Rough figures, taken from calculations and perturbed at random.

For the energy to move the impurity from the Si₀.₂₅Ge₀.₇₅ interior to the germanium interior of Cl_i at the Ge/Si₀.₂₅Ge₀.₇₅(001) heterointerface (incorporated dose: 1.59x10^14 at/cm2) (remark: another sort of site lies lower; the alloy is an ordered stand-in), approximate DFT-HSE06 yields 0.12 eV.
Next is the ferroelectric orthorhombic HfO₂ (210)/monoclinic ScAl₃N₄ (010) [wurtzite (11-20)] heterointerface, where approximate r2SCAN+rVV10 with HSE06 band edges puts the valence band step from ScAl₃N₄ to HfO₂ at -1.83 eV.
Going by approximate DFT-r2SCAN, the (+/-) CTL above the VBM for Na_{Sn}-v_{O} in alpha-SnO (P4/nmm, No. 129) (remark: at or just beyond a band edge in HSE06) should be about 0.34 eV.
Applied to B on Ge's site next to Ga on Si's site in zinc-blende SiGe (F-43m, an ordered alloy), approximate DFT-r2SCAN gives the energy of the lowest-lying structure found with net charge -2 and pair distance 4.6 Å, referenced to the closest pair as -0.16 eV.
The entry for AlAs/AlAs0.625P0.375 on GaAs(001) records the approximate HSE06 with spin–orbit coupling conduction band step from AlAs to AlAs₀.₆₂₅P₀.₃₇₅ as -0.24 eV.
Checked the approximate HSE06 with spin–orbit coupling electron barrier height shift for the Al-doped a-Ti₀.₆₂(Si,Ge)0.38/Si₀.₅Ge₀.₅ interface (sample 3, dopant on Si site 1 in layer 1, coordination 3 Ti + 2 Ge + 1 Si) and got about -0.12 eV.
The approximate DFT-r2SCAN functional places the energy of the lowest-lying structure found with net charge -3 and pair distance 4.02 Å, referenced to the closest pair for C on O's site next to Y on Hf's site in monoclinic HfO2 (P21/c) at about -0.52 eV.
Here the complex binding energy (isolated defects minus complex) for neutral pair from neutral constituents for Ta_{Hf}-Y_{Hf} in ordered Hf₀.₅Zr₀.₅O₂ (Pc, No. 7, atomically ordered alloy) is given by approximate DFT-HSE06 as 4.3 eV.
Method: approximate DFT-r2SCAN; property: metastable (0/-) CTL above the VBM; structure: Be_{Ga}-C_{O} in β-Ga₂O₃ (C2/m, No. 12); value: about 1.87 eV.
